| Formula | Method | Remark | Formation energy per atom (E_form) [eV/atom] |
|---|---|---|---|
| GeSiTeSe glass (atomic ratio Ge:Si:Te:Se = 24:23:23:30) | ML-r²SCAN+rVV10 | a learned potential made the glass | -0.10 |
| amorphous P46W26Si18Al10 oxide | ML-r²SCAN+rVV10 | a learned potential made the glass | -2.44 |
| amorphous Hf46Al26La15Y13 oxynitride with 23% N | ML-r²SCAN+rVV10 | a learned potential made the glass | -3.14 |
| BeAsSbSe glass (atomic ratio Be:As:Sb:Se = 3:32:5:60) | ML-r²SCAN+rVV10 | a learned potential made the glass | -0.08 |
| Al–La–Y–Hf–O glass (21.3 at.% Al, 12.3 at.% La, 3.6 at.% Y, 2.4 at.% Hf and 60.5 at.% O) | ML-r²SCAN+rVV10 | a learned potential made the glass | -3.51 |
| amorphous Si80H14C6 at 2.255 g/cm³ | ML-r²SCAN+rVV10 | a learned potential made the glass | 0.25 |
| GaAlSe glass (atomic ratio Ga:Al:Se = 62:26:12) | ML-r²SCAN+rVV10 | a learned potential made the glass | -0.08 |
| Sn–Y–Si–O glass (19.1 at.% Sn, 8.7 at.% Y, 7 at.% Si and 65.2 at.% O) | ML-r²SCAN+rVV10 | a learned potential made the glass | -2.48 |
| ZnSe₄ glass | ML-r²SCAN+rVV10 | a learned potential made the glass | -0.17 |
| W–Si–O–N glass (15.8 at.% W, 15.2 at.% Si, 51 at.% O and 17.9 at.% N) | ML-r²SCAN+rVV10 | a learned potential made the glass | -2.11 |
| Al–P–Sc–O glass (13.5 at.% Al, 13.5 at.% P, 7.6 at.% Sc and 65.4 at.% O) | ML-r²SCAN+rVV10 | a learned potential made the glass | -3.05 |
| Hf–Zr–Te–P–O glass (14.1 at.% Hf, 9.5 at.% Zr, 5.9 at.% Te, 3.3 at.% P and 67.2 at.% O) | ML-r²SCAN+rVV10 | a learned potential made the glass | -3.08 |
| NiC glass (atomic ratio Ni:C = 48:52, 2.717 g/cm3) | ML-r²SCAN+rVV10 | a learned potential made the glass | 0.45 |
| Al–Si–Zr–O glass (16.6 at.% Al, 13.4 at.% Si, 6.1 at.% Zr and 63.9 at.% O) | ML-r²SCAN+rVV10 | a learned potential made the glass | -3.17 |
| AgSe₄ glass | ML-r²SCAN+rVV10 | a learned potential made the glass | 0.07 |
| Si–Ge–Ti–O glass (22 at.% Si, 7.7 at.% Ge, 3.7 at.% Ti and 66.7 at.% O) | ML-r²SCAN+rVV10 | a learned potential made the glass | -2.71 |